Estimates, from a fitted model

Columns: ML-estimated band gap [electron volts]; ML-estimated atomic volume [Å³ per atom]; ML-estimated formation enthalpy per atom [eV/atom]; ML-estimated Debye temperature [K]
Nd4Ga0.96In0.04SbS9: 2.2, 23.0, -1.8, 273
rubidium bismuth bromide Rb3BiBr6: 2.8, 38.7, -1.5, 119
potassium rubidium fluoride K0.92Rb0.08F: 10.3, 19.64, -2.9, 314
CrLa2I2O11: 3.0, 15.23, -1.9, 285
K2La2B2S7: 3.2, 24.6, -1.6, 236
C0.17Ge0.83: 0.8, 18.50, 0.14, 417
MnCl1.8Se0.2: 4.4, 23.3, -1.5, 224
BaNb2As2O11: 3.4, 14.54, -2.4, 383
potassium ytterbium gallium selenide K5Yb2Ga3Se10: 1.8, 28.1, -1.4, 179
Ba1.92YZn0.08GaTe5: 1.1, 34.5, -1.4, 178
CuEuBrO2: 2.1, 17.05, -2.1, 243
Al0.13Ba0.9Sb0.1Te0.87: 1.7, 40.3, -1.7, 167
Co2GeSeO7: 3.1, 12.06, -1.3, 412
Bi2Te2.79Se0.21 (R-3m): 0.20, 33.4, -0.17, 160
ZnSiSe3: 2.7, 23.6, -0.70, 228
sodium indium tin oxide Na0.96In1.48Sn0.52O4: 3.4, 12.36, -1.9, 417
Cl9Cs3La0.2Sb1.8: 3.0, 33.4, -1.7, 150
Tl2SeI6 (P21/c): 1.2, 38.2, -0.27, 105
lanthanum aluminum copper selenide La3AlCuSe7: 2.0, 25.4, -1.7, 236
NdMg2H7Pd: 1.1, 10.29, -0.45, 428
samarium thallium selenide SmTlSe2: 1.5, 29.5, -1.5, 179
FeSi1.5Ge0.5: 0.63, 13.10, -0.29, 625
Ba1.724H2.447Cl0.97Br0.03 (P-3m1): 3.1, 21.2, -1.3, 243
BeSiSb2: 1.2, 24.0, -0.01, 335